To the reader: each result here is what a machine-learned model estimates the named functional would give, not a calculation or measurement. Some random noise has been added.

Surrogate HSE06 | the Br_Si–Pt_Ge complex in zinc-blende SiGe (ordered alloy structure) | Eb for neutral pair from neutral constituents (positive means attraction) | about 1.7 eV
Estimated binding energy (positive if they attract) (between neutral defects) for the yttrium-chlorine pair (Y_Si–Cl_i) in silicon-I (surrogate HSE06): 2.46 eV.
For the association energy for neutral pair from neutral constituents (positive = bound) of F on Si's site next to interstitial Zr in diamond cubic Si (Fd-3m), surrogate HSE06 yields about 2.74 eV.
If you need the complex binding energy (neutral pair from neutral constituents, positive = bound) for a pair made of interstitial Hf and a substitutional Cr atom in Si (elemental silicon), surrogate HSE06 gives 2.2 eV.
Note that the surrogate HSE06 total binding energy (fully separated minus clustered, neutral charge states throughout) for a cluster of two Ge and two C substituted next to a vacancy in diamond cubic Si (Fd-3m) is 1.8 eV.
The surrogate HSE06 number for the capture energy (drop in energy on adding one neutral interstitial to the neutral cluster) of the Mo interstitial held at a dopant-vacancy complex of composition Zn3V in α-germanium is 1.9 eV.
Applied to the dopant-decorated vacancy MgSe3V in diamond cubic Si (Fd-3m) (remark: all defects neutral), surrogate HSE06 gives the cumulative binding energy as about 9.9 eV.
